Machine-learning estimates, not calculations

ML-r²SCAN+rVV10 predicts that Sb(0001) on Ta2C(01−12) (anti-CdI2 structure) (remark: this method has passed no lab check, and failed one on pairs that react) has an interface separation energy of 2.3 J/m2.
ML-r²SCAN+rVV10 gives Hf3AlN (001) [Cmcm]/NiSi (111) [Pnma] a work of separation per unit area of 4.6 J/m2.
ML-r²SCAN+rVV10 predicts that LaS (100) [Fm-3m]/InAs (100) [F-43m] (remark: this method failed a lab check: work of separation) has a work of separation per unit area of 1.5 J/m2.
ML-r²SCAN+rVV10 predicts that P-62m TaN(11-20) on P4/nmm ThOTe(001) (remark: this method failed a lab check: work of separation) has a work of separation per unit area of 0.4 J/m2.
ML-r²SCAN+rVV10 predicts that Co (0001) [P63/mmc]/YI3 (0001) [R-3] (remark: this method failed a lab check: work of separation) has a work of separation per unit area of 0.4 J/m2.
ML-r²SCAN+rVV10 gives ErSb (100) [Fm-3m]/TbNiSb (110) [F-43m] (remark: this method failed a lab check: work of separation) a work of separation per unit area of 1.5 J/m2.
ML-r²SCAN+rVV10 gives P-6m2 WN(10-10) on I4/mmm In(001) a work of separation per unit area of 1.1 J/m2.
ML-r²SCAN+rVV10 predicts that ScSi (001) [Cmcm]/BeS (100) [F-43m] (remark: this method failed a lab check: work of separation) has a work of separation per unit area of 1.4 J/m2.
ML-r²SCAN+rVV10 gives P6/mmm YB2(10-10) on Pnma Sb2Se3(101) (remark: this method failed a lab check: work of separation) a work of separation per unit area of 2.8 J/m2.
ML-r²SCAN+rVV10 gives Ni5Ge3 (100) [C2]/NbTe4 (100) [P4/mcc] a work of separation per unit area of 1.8 J/m2.
ML-r²SCAN+rVV10 gives P6/mmm TaB2(10-11) on F-43m ZnTe(111)B (remark: this method failed a lab check: work of separation) a work of separation per unit area of 0.7 J/m2.
ML-r²SCAN+rVV10 gives MoN (10-10) [P63mc]/IrP3 (100) [Im-3] (remark: this method failed a lab check: work of separation) a work of separation per unit area of 2.6 J/m2.
ML-r²SCAN+rVV10 gives IrGe (011) [Pnma]/SrMg2Sb2 (10-11) [P-3m1] (remark: this method failed a lab check: work of separation) a work of separation per unit area of 1.4 J/m2.
ML-r²SCAN+rVV10 predicts that Ag (110) [Fm-3m]/RbLuO2 (10-14) [R-3m] (remark: this method failed a lab check: work of separation) has a work of separation per unit area of 0.6 J/m2.
ML-r²SCAN+rVV10 predicts that Fm-3m Au(111) on I41/amd MoB(001) has a work of separation per unit area of 2.7 J/m2.
ML-r²SCAN+rVV10 gives TiAlN2 (001) [P4/mmm] [rock salt (100)]/Hf5Te4 (110) [I4/m] a work of separation per unit area of 1.3 J/m2.
ML-r²SCAN+rVV10 predicts that Fd-3m LaRu2(111) on Fd-3m NdPt2(111) has a work of separation per unit area of 3.7 J/m2.
ML-r²SCAN+rVV10 predicts that Sn (110) [I41/amd]/WC (11-20) [P-6m2] has a work of separation per unit area of 2.7 J/m2.
ML-r²SCAN+rVV10 predicts that Ta3S2 (010) [Aem2]/Nb5Te4 (110) [I4/m] has a work of separation per unit area of 0.6 J/m2.
ML-r²SCAN+rVV10 gives AgScSe2 (10-10) [P-3m1]/Rb2Se3 (110) [Cmc21] a work of separation per unit area of 0.5 J/m2.
ML-r²SCAN+rVV10 gives NbB2 (10-11) [P6/mmm]/AuSn (0001) [P63/mmc] a work of separation per unit area of 2.1 J/m2.
ML-r²SCAN+rVV10 predicts that Mg (0001) [P63/mmc]/GaPO4 (0001) [P3121] (remark: this method failed a lab check: work of separation) has a work of separation per unit area of 2.2 J/m2.
ML-r²SCAN+rVV10 gives HfO2 (001) [P42/nmc]/LaSF (001) [P4/nmm] a work of separation per unit area of 1.1 J/m2.
ML-r²SCAN+rVV10 predicts that HfSi (001) [Pnma]/TiO (001) [C2/m] has a work of separation per unit area of 2.3 J/m2.